Formula; Symmetry; Case; Functional; Result
Ba4Sr2Cd3B6O18; I-4m2; at 300 K; ML-r²SCAN; κ_L 1.27 W/m·K
silver hafnium sulfide (AgHf4S8); F-43m, cubic; -; ML-r²SCAN; R(650 nm) 24.9 %
La9Mg2In3Ga4 intermetallic; Cm, monoclinic; -; ML-r²SCAN; elastic constant C11 76 GPa
Al6Mo5Ir intermetallic; Immm, orthorhombic; -; ML-r²SCAN; formation energy per atom including spin-orbit coupling -0.27 eV atom⁻¹
Mg2Lu2O5; P4/mmm; -; ML-r²SCAN; elastic constant C13 73 GPa
caesium tetrafluoroberyllate; Pnma, orthorhombic; -; ML-r²SCAN; F_vib including zero-point energy at 298 K -7 meV per atom
Be2Si18PbO40; C2; -; ML-HSE; predicted minimum direct energy gap 4.42 eV
CaAu6Al; Pmma; -; ML-r²SCAN; R(650 nm) 75.7 %